crystal & space group & functional & interband contribution to ε$_{2}$ at 2 eV \\
\hline
Ag$_{5}$Pd$_{6}$Sb & Immm & ML-r²SCAN & 14.8 \\
Sr$_{4}$Cu$_{2}$Bi$_{2}$Sb$_{10}$Au$_{7}$ & Cmc2$_{1}$ & ML-r²SCAN+rVV10 & 20.4 \\